Predictions of a model fitted to DFT for real and hypothetical materials (not simulated directly):

Within ML-r²SCAN, Y2In2FeSi (No. 156) is found to have a plasma energy ħω_p of 1.99 eV.
Pd18Pt5Rh12 (No. 8) was studied in ML-r²SCAN, where its plasma energy ħω_p equals 4.83 eV.
Within ML-r²SCAN+rVV10, Dy5Bi3 (No. 8) is found to have a plasma energy ħω_p of 1.99 eV.
Within ML-r²SCAN, CrPd9Te2 (No. 123) is found to have a plasma energy ħω_p of 2.81 eV.
Within ML-r²SCAN, Hf4Fe4Si7 (No. 139) is found to have a plasma energy ħω_p of 1.81 eV.
Within ML-r²SCAN, Sc4AlCSb (No. 63) is found to have a plasma energy ħω_p of 1.14 eV.
ZnIn6Pd15Au2 (No. 55) was studied in ML-r²SCAN, where its plasma energy ħω_p equals 3.94 eV.
Within ML-r²SCAN, CaFe6Co4Ni2 (No. 123) is found to have a plasma energy ħω_p of 4.76 eV.
Within ML-r²SCAN, Mn2GeS4 (No. 227) is found to have a plasma energy ħω_p of 1.59 eV.
Ca3Ti5Al5Pd2Pt10 (No. 127) was studied in ML-r²SCAN, where its plasma energy ħω_p equals 2.44 eV.
Within ML-r²SCAN, Ni3Se (No. 221) is found to have a plasma energy ħω_p of 3.92 eV.
Within ML-r²SCAN, La4Ni2Ag3 (P2/m) is found to have a plasma energy ħω_p of 2.88 eV.
LaSnSi (No. 63) was studied in ML-r²SCAN, where its plasma energy ħω_p equals 4.49 eV.
Within ML-r²SCAN, ScCd3Fe4Ni12Pd4 (No. 123) is found to have a plasma energy ħω_p of 4.28 eV.
CoAg2Au2Zn (No. 68) was studied in ML-r²SCAN, where its plasma energy ħω_p equals 4.82 eV.
Within ML-r²SCAN, LaMgPd4Ga2 (No. 166) is found to have a plasma energy ħω_p of 5.07 eV.
NbAuGeSi (No. 129) was studied in ML-r²SCAN, where its plasma energy ħω_p equals 2.57 eV.
Within ML-r²SCAN, CaLaPd2Sn4 (No. 38) is found to have a plasma energy ħω_p of 4.22 eV.
Ti5NbN5 (No. 12) was studied in ML-r²SCAN, where its plasma energy ħω_p equals 3.88 eV.
ErSi5RuRh (No. 189) was studied in ML-r²SCAN, where its plasma energy ħω_p equals 3.92 eV.
Within ML-r²SCAN, Ba3Ru4Ga4 (No. 38) is found to have a plasma energy ħω_p of 1.70 eV.
Within ML-r²SCAN, MnRh (No. 123) is found to have a plasma energy ħω_p of 4.61 eV.
La3FeNi2Sn (No. 229) was studied in ML-r²SCAN, where its plasma energy ħω_p equals 2.35 eV.
Y7P3 (No. 186) was studied in ML-r²SCAN+rVV10, where its plasma energy ħω_p equals 1.34 eV.